Neural-network predictions for real and hypothetical materials (not calculations):

| compound | space group | case | method | remark | result |
|---|---|---|---|---|---|
| MgS/ZnSeTe (Te fraction 0.1875) interface, coherently strained to (001)-oriented Zn0.6875Cd0.3125S | - | - | ML-HSE06 + SOC | this method failed a lab check | valence band step from ZnSe0.8125Te0.1875 to MgS -2.07 eV |
| IrPtPb2O8 | I4_1/a | at a temperature of 300 K | ML-r2SCAN | - | isotopically pure κph 4.0 W/(m K) |